README: all listed values are machine-learned estimates of what the stated method would give and should not be cited as calculations or measurements. Some random noise has been added.

Checked the estimated r2SCAN film-substrate work of separation (including relaxation, with the impurity remaining on the surface where it is more stable) for a layer of Sn(100) on a substrate of wurtzite-type GaN(10-10) with S at an areal density of 4.3 nm^-2 sandwiched between them (remark: not checked against measurements) and got 1.2 J/m².
For Pb(001) on Sn-ended 211 MAX-type Zr2SnC(0001) with 7.3 atoms of H per square nanometre where the two meet (remark: this method has passed no lab check, and failed one on pairs that react), the work of separation after relaxation at the estimated r2SCAN+rVV10 level of theory is about 0.7 J/m2.
The entry for V(110) bonded to La2SiO5(-101) (X1 oxyorthosilicate structure) with F at a dose of 9.7e14 cm^-2 in between (remark: not checked against measurements) records the estimated r2SCAN relaxed interfacial work of separation as 0.5 J/m2.
The relaxed adhesion energy (work per area to split the interface, minimized over which surface keeps the impurity) that estimated r2SCAN+rVV10 assigns to the Sb(0001)/C40-type TaSi2(10-11) interface with Mn at 4.1 atoms per nm² (remark: this method has passed no lab check, and failed one on pairs that react) is about 1.48 J/m².
In the estimated r2SCAN+rVV10 description of the K(110)-on-calcium hexaboride-type LaB6(111) interface carrying Zr impurities at 9.4e14 cm⁻² (remark: this method has passed no lab check, and failed one on pairs that react), the film-substrate work of separation (including relaxation, with the impurity remaining on the surface where it is more stable) is about 0.8 J/m².
The estimated r2SCAN value of the relaxed work of separation (impurity left on the energetically preferred surface) for Ni(111) on Hf-ended orthorhombic perovskite-type SrHfO3(010) with an amount of Cl equivalent to 2/3 ML where the two meet (remark: not checked against measurements) is 0.5 J/m2.
Turning to an overlayer of Cr(110) on Na2O(111) (antifluorite structure) with Cl impurities at 2.9e14 cm⁻² at the buried interface (remark: not checked against measurements), the estimated r2SCAN relaxed work of adhesion amounts to 0.2 J/m2.
The estimated r2SCAN prediction for the work of separation (relaxed, with the impurity staying on whichever surface gives the lower energy) of Ni(111) deposited over 0.62 ML of Al on Y2SiO5(-111) (X2 oxyorthosilicate structure) (remark: not checked against measurements) is about 0.85 J/m2.
In the case of B-ended HfB2(0001) (aluminium diboride structure) covered first with 2.9 atoms/nm² of O and then with Sn(100) (remark: not checked against measurements), the work of separation (relaxed, with the impurity staying on whichever surface gives the lower energy) from estimated r2SCAN is about 0.92 J/m².
For Cu(001) deposited over an amount of S equivalent to 0.38 ML on rutile-type MgF2(110) (remark: not checked against measurements), the estimated r2SCAN relaxed work of separation (cost per unit area of detaching the film, with the impurity on the more favourable face) is 0.3 J/m².
If estimated r2SCAN+rVV10 is used for W(110) deposited over 0.44 ML of Ti on bixbyite-type Sc2O3(110) (remark: this method failed a lab check: a work of adhesion's change between two substrates), the resulting separation energy per unit area (after relaxation, impurity kept on the side that minimizes the energy) is about 2.9 J/m2.
The estimated r2SCAN functional places the relaxed work of separation (cost per unit area of detaching the film, with the impurity on the more favourable face) for In(101) in contact with Sr-ended SrMoO3(001) (cubic perovskite structure) across an interface containing C at 11.5 atoms per nm² (remark: not checked against measurements) at about 0.11 J/m².
